Approximate values from a learned model for possibly hypothetical materials

Sb_Ga in orthorhombic Sr3GaSb3 (Cmce, No. 64) was studied in ML-DD-RSH-CAM (remark: further charges may be stable), where its trap depth E_c − E_t (+/0) equals 0.33 eV.
A vanadium-on-silicon substitution in triclinic Hf3SiO8 (P1, No. 1) was studied in ML-HSE06 (remark: further charges may be stable), where its trap depth E_c − E_t (+/0) equals 3.80 eV.
Within ML-r2SCAN+rVV10 with HSE06 band edges, Vac_Te in tetragonal BaRbTeF (P4/nmm, No. 129) (remark: further charges may be stable) is found to have a trap depth E_c − E_t (+/0) of 0.83 eV.
Pd_Na in cubic Na2Se (Fm-3m, No. 225) was studied in ML-r2SCAN+rVV10 with HSE06 band edges (remark: further charges may be stable), where its trap depth E_c − E_t (+/0) equals 1.58 eV.
Cl_O in triclinic ordered In0.5Ga1.5O3 (P-1, No. 2) was studied in ML-HSE06 (remark: further charges may be stable), where its trap depth E_c − E_t (+/0) equals 0.02 eV.
Cl_O in tetragonal CdMoTeO6 (P-421m, No. 113) was studied in ML-HSE06 (remark: further charges may be stable), where its trap depth E_c − E_t (+/0) equals 1.41 eV.
Al_Zn in cubic ordered Mg0.75Zn0.25O (Pm-3m, No. 221) was studied in ML-r2SCAN with HSE06 band edges (remark: further charges may be stable), where its trap depth E_c − E_t (+/0) equals 0.00 eV.
Within ML-r2SCAN with HSE06 band edges, W_As in monoclinic Sr2Mg2As3 (C2/m, No. 12) (remark: further charges may be stable) is found to have a trap depth E_c − E_t (+/0) of 0.62 eV.